Estimates, from a fitted model

For each compound: ML-estimated refraction index; ML-estimated thermal conductivity [W/(cm K)]; ML-estimated bulk modulus [GPa]; ML-estimated volume per atom [Å³]; ML-estimated enthalpy of formation [eV/atom]
BiCaBaSbS6: 2.86 0.0054 38 26 -1.13
Li2PbBr6: 2.10 0.0056 18 28 -1.17
LuAgSi2O6: 1.77 0.024 110 12.7 -2.91
Sr2SiS2.4O1.6: 1.99 0.015 55 21 -2.49
LiAlF4: 1.37 0.070 77 10.3 -3.72
NaTe2PdF11: 1.53 0.0077 20 15.3 -2.09
Ca4.94Sr0.06Ta4O15: 2.06 0.018 140 12.6 -3.32
Li3SbSe4: 2.40 0.021 27 24 -0.86